formula	method	remark	electron injection barrier [eV]
monolayer GaS/CoSi2(111)	ML-r²SCAN+rVV10 with HSE06 band edges	this method failed a lab check	1.58